a-In<sub>0.66</sub>Si<sub>0.23</sub>Ga<sub>0.11</sub>O<sub>1.61</sub>
functional: ML-r2SCAN+rVV10
remark: a learned potential made the glass
E-modulus: 97 GPa

Ac<sub>2</sub>Te<sub>2</sub>Se<sub>7</sub> (Fd-3m)
functional: ML-r2SCAN+U
estimated E<sub>gap</sub>: 0.6 eV

β-silicon nitride-structured Si<sub>3</sub>N<sub>4</sub>(0001) covered by CuPd(110)
functional: ML-r2SCAN+rVV10
remark: this method failed a lab check
W<sub>sep</sub>: 2.1 J/m²

La<sub>6</sub>Pd<sub>5</sub>Ag intermetallic (Immm)
functional: ML-r2SCAN meta-GGA
E<sub>form</sub>: -0.7 eV per atom

TiS<sub>2</sub> (titanium disulfide) (R-3m), point defect F<sub>S</sub>, in the growth that favours it most
functional: ML-r2SCAN+rVV10 with HSE06 band edges
remark: further charges may be stable
formation energy (E<sub>F</sub> = E<sub>g</sub>/2): 0.4 eV

P42/mnm IrO2(110) on P-3m1 MgBr2(0001)
functional: ML-r2SCAN+rVV10 with HSE06 band edges
remark: this method failed a lab check
n-type Schottky barrier height: 3.3 eV

iridium europium gallium germanide (IrEu<sub>4</sub>Ga<sub>2</sub>Ge) (Pbam), (1 1 0) surface
functional: ML-r2SCAN+rVV10
surface energy per unit area: 1.0 J/m²

magnesium cadmium sulfide (MgCdS<sub>2</sub>) (I-42d)
functional: ML-r2SCAN and r2SCAN+rVV10
ε<sub>s</sub>: 7

La6RhAg2C (P21/c)
functional: ML-r2SCAN meta-GGA
remark: without LO-TO splitting
highest Γ-point phonon frequency: 263 cm^-1

Mg<sub>8</sub>Ca<sub>8</sub>Si<sub>7</sub>Ge (R-3m), (10-17) surface
functional: ML-r2SCAN meta-GGA
surface energy per unit area: 0.9 J/m²

a-Si<sub>0.47</sub>Mg<sub>0.31</sub>Ti<sub>0.14</sub>Ta<sub>0.08</sub>O<sub>1.73</sub>
functional: ML-r2SCAN meta-GGA
remark: a learned potential made the glass
E<sub>form</sub>: -3.0 eV per atom

Al<sub>3</sub>Li<sub>2</sub>RbSi<sub>2</sub>O<sub>10</sub> (C2)
functional: ML-r2SCAN meta-GGA
E<sub>form</sub>: -3.0 eV per atom